Rough figures, taken from calculations and perturbed at random.

The approximate r2SCAN+rVV10 with HSE06 band edges number for the barrier height for electrons going from PbO to AlF3 of R-3c AlF3(0001) on Pbcm PbO(100) is about -0.61 eV.
Based on approximate r2SCAN+rVV10 with HSE06 band edges, the barrier height for electrons going from SrWO4 to ZnO2H2 for ZnO2H2(001) on top of SrWO4(101) is estimated at -0.56 eV.
The approximate r2SCAN+rVV10 with HSE06 band edges functional places the barrier height for electrons going from Si2CN4 to AlSb for AlSb(110) on top of Si2CN4(100) at -2.10 eV.
Entry for orthorhombic BaTiO3(100) on top of Ca4Al6O13(100): approximate r2SCAN+rVV10 with HSE06 band edges barrier height for electrons going from Ca4Al6O13 to BaTiO3 = -2.76 eV.
With the approximate r2SCAN+rVV10 with HSE06 band edges functional, the barrier height for electrons going from BaNb2O6 to GdGaO3 for Pnma GdGaO3(100) on C2221 BaNb2O6(010) (remark: 4f levels left out) works out to about 1.61 eV.
Method: approximate r2SCAN+rVV10 with HSE06 band edges; property: barrier height for electrons going from BaCu2O2 to LiAlGe; structure: LiAlGe(100) on top of BaCu2O2(001); value: about 0.1 eV.
The value we adopt for the approximate r2SCAN+rVV10 with HSE06 band edges barrier height for electrons going from Ge3N4 to Ca3WO6 of Ca3WO6(10-1) on top of Ge3N4(10-10) is about -1.87 eV.
With approximate r2SCAN+rVV10 with HSE06 band edges, the barrier height for electrons going from PbZrO3 to MgMoN2 for MgMoN2(10-12) on top of PbZrO3(001) is about -0.11 eV.
Based on approximate r2SCAN+rVV10 with HSE06 band edges, the barrier height for electrons going from RbTmO2 to Si for Si(111) on top of RbTmO2(10-14) (remark: 4f levels left out) is estimated at -1.93 eV.
If you need the barrier height for electrons going from LiBr to Ba2In2O5 for Ba2In2O5(100) on top of LiBr(100), approximate r2SCAN+rVV10 with HSE06 band edges gives about -2.2 eV.
The approximate r2SCAN+rVV10 with HSE06 band edges result for the barrier height for electrons going from La2SiO5 to RbErO2 of RbErO2(10-14) on top of La2SiO5(100) (remark: 4f levels left out) is about -0.68 eV.
The approximate r2SCAN+rVV10 with HSE06 band edges functional places the barrier height for electrons going from BN to Ba3As14 for P21/c Ba3As14(010) on F-43m BN(110) at about -1.9 eV.
For cubic LaAlO3(110) on top of ZnF2(110), we find the approximate r2SCAN+rVV10 with HSE06 band edges barrier height for electrons going from ZnF2 to LaAlO3 to be about 0.53 eV.
The approximate r2SCAN+rVV10 with HSE06 band edges data give the barrier height for electrons going from SnS2 to Ca2PI for R-3m Ca2PI(0001) on P-3m1 SnS2(0001) as 1.60 eV.
Approximate r2SCAN+rVV10 with HSE06 band edges | BiOF(001) on top of monoclinic HfZrO4(001) [ferroelectric hafnia (100)] | barrier height for electrons going from HfZrO4 to BiOF | about -2.35 eV
When SrCN2(01-12) on top of Lu2Ti2O7(110) is treated with approximate r2SCAN+rVV10 with HSE06 band edges, the barrier height for electrons going from Lu2Ti2O7 to SrCN2 is 1.79 eV.
For the barrier height for electrons going from SrBi2Ta2O9 to AlInN2 for AlInN2(100) [wurtzite (11-20)] on top of SrBi2Ta2O9(100), the approximate r2SCAN+rVV10 with HSE06 band edges value is about -0.09 eV.
Next is cubic GaN(100) on top of hexagonal CdSe(10-10), where approximate r2SCAN+rVV10 with HSE06 band edges puts the barrier height for electrons going from CdSe to GaN at 0.05 eV.
